Note: every value here is a machine-learned estimate of the named method's result; none was calculated or measured. Some random noise has been added.

In the estimated HSE06 description of the first-neighbour pair formed by a vacancy on the La sublattice and Si occupying one La site in hexagonal La2O3, the neutral binding energy (referenced to the two isolated neutral defects, positive if pairing is favoured) is 3.7 eV.
Turning to Mo(110) in contact with C-ended W2C(110) (ζ-Fe2N structure) across an interface containing 5.0e14 atoms/cm² of F (remark: this method has passed no lab check, and failed one on pairs that react), the estimated r2SCAN+rVV10 relaxed work of separation amounts to 2.2 J/m².
The estimated r2SCAN+rVV10 functional places the separation energy per unit area (after relaxation, impurity kept on the side that minimizes the energy) for Al3Sc(111) on B-ended HfB2(0001) (aluminium diboride structure) with Cr at an areal density of 4.5 nm^-2 between them (remark: this method has passed no lab check, and failed one on pairs that react) at 3.4 J/m2.
Question: For an extra Co atom between lattice sites held at a single NV defect in Si (Fd-3m), what is the incremental binding energy (separate cluster and interstitial minus the combined complex, all neutral) in estimated HSE06? Answer: 3.5 eV.
We consider the W5Si3 (W5Si3 type)/Si(111) heterointerface hosting a single Al interstitial (remark: an idealized interface), for which the estimated r2SCAN segregation energy (energy change on moving the dopant from inside the semiconductor to its most stable interface site) is about -2.4 eV.
For the work of separation (relaxed, with the impurity staying on whichever surface gives the lower energy) of Ga(010) bonded to TaB(111) (CrB structure) with F at a coverage of 1.19 ML in between (remark: not checked against measurements), estimated r2SCAN yields 1.06 J/m2.
For an extra Ru atom between lattice sites at the interface that Ge(110) forms with YSi (CrB type) (remark: an idealized interface), we find the estimated r2SCAN dopant segregation energy (best interface site relative to the semiconductor interior, negative if the interface is preferred) to be -2.8 eV.
[estimated HSE06] The neutral-state binding energy for the nearest-neighbour pair of the C_i defect and W substituting for Al in wurtzite AlN is 1.9 eV.
Property: relaxed separation work; system: Nb2O5(111) (B-type pentoxide structure) covered first with 9.9e14 Cr atoms per square centimetre and then with Sn(100) (remark: this method failed a lab check: a work of adhesion's change between two substrates); estimated r2SCAN+rVV10 value: 1.2 J/m2.
In this work, the relaxed work of adhesion for Pd(001) bonded to rutile-type RuO2(100) with 6.0e14 atoms/cm² of P in between (remark: this method has passed no lab check, and failed one on pairs that react) at the estimated r2SCAN+rVV10 level is 1.7 J/m².
Estimated HSE06 predicts the binding energy of the added interstitial for the Na_i defect added to a vacant site bordered by two C in substitutional positions in silicon (remark: all defects neutral) to be 3.88 eV.
Going by estimated HSE06, the neutral-pair binding energy for the V_O defect in the first coordination shell of the Au-on-Al substitution in Al2O3 (C2/m) should be 5.53 eV.
Question: For substitutional Ga directly beside Ni on the Si sublattice in Si (Fd-3m), what is the neutral-pair binding energy (positive when the pair is more stable than its separate neutral parts) in estimated HSE06? Answer: about 0.67 eV.
Entry for the interface between W(110) and PtCoO2(11-20) (delafossite structure) containing 1.4e15 S atoms per square centimetre (remark: not checked against measurements): estimated r2SCAN interfacial work of separation = about 1.06 J/m2.
For the nearest-neighbour pair of a single vanadium interstitial and one Sc atom in place of a host In atom in In2O3 (Ia-3), the estimated HSE06 neutral-state binding energy is about 0.4 eV.
For the binding energy of the nearest-neighbour configuration of Se occupying one Si site and Ni at an interstitial site in silicon (remark: all defects neutral), estimated HSE06 yields about 0.83 eV.
Based on estimated r2SCAN, the film-substrate work of separation (including relaxation, with the impurity remaining on the surface where it is more stable) for the Ag(001)-on-TaN(110) (rock salt structure) interface carrying N at an areal density of 7.3 nm^-2 (remark: not checked against measurements) is estimated at 0.8 J/m2.
Going by estimated HSE06, the neutral-state binding energy for one Si atom in place of a host O atom immediately neighbouring Br at a site normally held by O in HfO2 (P21/c) should be 2.4 eV.
